| Crystal | Space group | Method | Predicted band-gap energy [eV] |
|---|---|---|---|
| PdF2-type zinc(II) fluoride | - | ML-DFT-r2SCAN | 4.25 |
| AuPd3Fe2 | P4/mmm, No. 123 | ML-DFT-r2SCAN | 0.00 |